According to ML-HSE, Cu3I9InNaSr2 in No. 9 has an estimated bandgap of 3.36 eV.
At the ML-HSE level, Ag4F16K3Tl in No. 89 shows an estimated bandgap of 0.70 eV.
At the ML-HSE level, V12In15AsO48 in P21 shows an estimated bandgap of 2.33 eV.
At the ML-HSE level, Ge2Si2U in No. 139 shows an estimated bandgap of 0.00 eV.
According to ML-HSE, GeNiP in No. 31 has an estimated bandgap of 0.00 eV.
According to ML-HSE, AgB2Bi in No. 160 has an estimated bandgap of 0.00 eV.
According to ML-HSE, B2MgO6Sn in No. 148 has an estimated bandgap of 5.90 eV.
At the ML-HSE level, C8H17Cl4N3O4Sn in Ima2 shows an estimated bandgap of 5.16 eV.
According to ML-HSE, CsPtScO4 in P-1 has an estimated bandgap of 3.23 eV.
At the ML-HSE level, Ca2Sb3PdRu in Cm shows an estimated bandgap of 0.00 eV.
According to ML-GW (G0W0@r2SCAN), CaMg4O5 in No. 12 has an estimated bandgap of 7.49 eV.
According to ML-HSE, Hf2Se12SnTiZr2 in No. 9 has an estimated bandgap of 0.69 eV.
At the ML-HSE level, CoIrNi in No. 129 shows an estimated bandgap of 0.00 eV.
At the ML-HSE level, Li2CdSiTe4 in I-42m shows an estimated bandgap of 2.06 eV.
According to ML-HSE, Al2GeRbS2Sr5Te6 in No. 2 has an estimated bandgap of 2.12 eV.
At the ML-HSE level, Cs3PaSr2Te6 in No. 12 shows an estimated bandgap of 2.23 eV.
At the ML-HSE level, CaCl6MgTl2 in No. 147 shows an estimated bandgap of 5.31 eV.
According to ML-HSEsol, CaCd3Te12Zn8 in No. 1 has an estimated bandgap of 2.04 eV.
According to ML-HSE, C14H12ClFO2 in No. 2 has an estimated bandgap of 3.90 eV.
At the ML-HSE level, BiBr2F in No. 15 shows an estimated bandgap of 3.67 eV.
At the ML-HSE level, CsK2O8P2Sc in No. 5 shows an estimated bandgap of 6.42 eV.
According to ML-HSE, S6Si5 in No. 148 has an estimated bandgap of 2.56 eV.
According to ML-HSE, F6FrMgSc in No. 74 has an estimated bandgap of 8.53 eV.
According to ML-HSE, Fe2SbAsO8 in P2 has an estimated bandgap of 3.38 eV.